Machine-learning estimates, not calculations

Compound & Case & Method & Remark & E(0/-1) − E_VBM [eV] \\
\hline
monoclinic ZrO2 & Be_Zr substitution beside an Al_Zr substitution & ML-predicted HSE06 & shallow levels aren't counted & 1.28 \\